Estimates, from a fitted model

Table. ML-estimated elastic constant C12 [GPa].
Ti0.96Al0.04 | 86
NaAlS2 | 25.6
O7Sc2Zr2 | 112
La1.89Ba0.11NiO4 | 94
TlCaF3 | 28.3
Nb2Ni2O7 | 131
Y5Ag3F18 | 63
europium(III) bromide (EuBr3) | 12.7
cesium magnesium fluoride (CsMgF3) | 26.9
Ru0.8V0.2 | 188
Zn0.88Ca0.12O | 105
CrCoAl | 86
CrPtNi | 150
Al0.7Ni0.3 | 72
LiBrO3 | 19.1
FeMn | 93
FeB2O4 | 132
Na4Li2Co2O5 | 39.5
Fe0.855Cu0.095O | 118
Ag0.77Zr0.23 (P6/mmm) | 94
AlCO3 | 83
KBr0.72Cl0.28 | 6.6
Au0.83Fe0.17 | 134
Y6Nb2Ga3Sb3O26 | 105
LiZnF3 (Pm-3m) | 60
Fe0.24Pd0.76 (P4/mmm) | 151
Rh2ScSi | 132
Sm6TeO12 (R-3) | 109
Ni0.9977Ag0.0023 | 153
IrFe2O4 | 167
Ta0.92Re0.08 | 157
Y4.75Pr0.25Sb3 (P63/mcm) | 46.9